Calculated results with some random noise added

crystal; case; functional; remark; (2+/+) CTL above the VBM [eV]
monoclinic ZrO2; complex of substitutional lanthanum on the zirconium site and substitutional hafnium on the zirconium site; approximate hybrid DFT (HSE06); the host may rearrange around Hf_Zr–La_Zr(+1); -0.24